Calculated results with some random noise added

Task: estimate the approximate hybrid DFT (HSE06) result for La on Hf's site next to Ta on Hf's site in HfO2 in Pca21 (remark: some electrons of La_Hf–Ta_Hf(-4) may be the host's own; La_Hf–Ta_Hf(-4) may not be converged).
Answer: transition level above valence band (-3/-4) 5.94 eV